{"formula": "a-ScAlO3/SiGe heterojunction", "xc": "ML-r²SCAN with hybrid band edges", "remark": "a learned potential made the glass; this method failed a lab check", "conduction band offset (CBO, the insulator minus the semiconductor) [eV]": 2.21}
{"formula": "(010) AgMg2GaS4 surface", "sg": "Pmn2_1, No. 31", "case": "from the bulk band edges", "xc": "ML-DFT-HSE06", "ionization potential (IP) [eV]": 6.95}
{"formula": "KIF8", "sg": "P4/nmm, No. 129", "xc": "ML-DFT-HSE06", "predicted band-gap energy [eV]": 4.38}
{"formula": "Rb2Pb2Si2O7", "sg": "P-3m1", "case": "(01-11) surface", "xc": "ML-DFT-r2SCAN", "ionization potential (IP) [eV]": 4.75}
{"formula": "amorphous Hf80Pb20 oxide", "xc": "ML-r²SCAN+rVV10", "remark": "a learned potential made the glass", "ΔEf [eV/atom]": -3.36}
{"formula": "cubic LaAlO3(110) contacted by tetragonal Sr2Nb5O9(001), lattice match 2", "xc": "ML-r²SCAN+rVV10 with HSE06 band edges", "remark": "this method failed a lab check", "φBn [eV]": 0.49}
{"formula": "P63/mmc MoSe2(0001) on P21/m Nb2O5(001)", "xc": "ML-r²SCAN+rVV10", "remark": "this method failed a lab check", "work of interfacial separation [J/m²]": 0.26}
{"formula": "Y2Rh3Ir", "sg": "R-3m, No. 166", "xc": "ML-DFT-r2SCAN", "shear modulus [GPa]": 72}
{"formula": "MgBeGe2N4", "sg": "Pmn21", "xc": "ML-DFT-r2SCAN", "high-frequency dielectric constant ε∞ (r2SCAN)": 4.80}
{"formula": "PtAuGe3", "sg": "C2/m, No. 12", "xc": "ML-DFT-r2SCAN", "shear modulus [GPa]": 29.1}
{"formula": "Ba4OCl6", "sg": "P63mc", "case": "Ba migration by the vacancy mechanism, charge: 2, path: the easiest", "xc": "ML-r²SCAN+rVV10 on a learned potential's paths", "migration energy ΔEm [eV]": 1.11}
{"formula": "cubic Co2MnSi(110) grown on monoclinic Gd3BiO3(001)", "xc": "ML-r²SCAN+rVV10", "remark": "this method failed a lab check", "work of interfacial separation [J/m²]": 1.74}
{"formula": "(210) lanthanum hafnium oxynitride surface", "sg": "Pmc2_1, No. 26", "xc": "ML-DFT-r2SCAN", "E_ads(S) from r2SCAN [eV]": -1.08}
{"formula": "InAs1−xPx (x = 0.4375)/InAs1−xSbx (x = 0.125), pseudomorphic on InAs(001)", "xc": "ML-HSE06+SOC", "remark": "this method failed a lab check", "ΔEc (second layer relative to the first layer) [eV]": -0.20}
{"formula": "Ca2Rh2Ge", "sg": "C2/c, No. 15", "xc": "ML-DFT-HSE06", "predicted band-gap energy [eV]": 0.00}
{"formula": "Ni3AuBi2P6", "sg": "R-3, No. 148", "xc": "ML-DFT-r2SCAN", "predicted band-gap energy [eV]": 0.00}
{"formula": "amorphous Fe42Si31P27", "xc": "ML-DFT-r2SCAN", "remark": "a learned potential made the glass", "mass density ρm [g/cc]": 5.54}
{"formula": "film of cubic NaCl(100) on tetragonal CuAlS2(101)", "xc": "ML-r²SCAN+rVV10 with HSE06 band edges", "ΔEv (film relative to the substrate) [eV]": -2.92}
{"formula": "I41/amd ZrSiO4(110) on P42/mnm MgF2(100)", "xc": "ML-r²SCAN+rVV10 with HSE06 band edges", "ΔEv (film relative to the substrate) [eV]": 2.48}
{"formula": "a-Tb0.7Tm0.3O1.5/GaN heterojunction", "xc": "ML-r²SCAN with hybrid band edges", "remark": "a learned potential made the glass; this method failed a lab check; 4f levels left out", "conduction band offset (CBO, the insulator minus the semiconductor) [eV]": 1.28}
{"formula": "Ca2Ga3CuAs6O17", "sg": "P-3, No. 147", "xc": "ML-DFT-r2SCAN", "static dielectric constant": 11.6}
{"formula": "Ta(110)/lithium niobate-type LiNbO3(11−20)", "xc": "ML-r²SCAN+rVV10 with HSE06 band edges", "φBn [eV]": 0.77}
{"formula": "LaAgAl", "sg": "C2/m, No. 12", "xc": "ML-DFT-r2SCAN", "plasma frequency [eV]": 3.21}
{"formula": "RbSiS", "sg": "P31m, No. 157", "xc": "ML-DFT-r2SCAN", "bulk modulus B0 [GPa]": 24.9}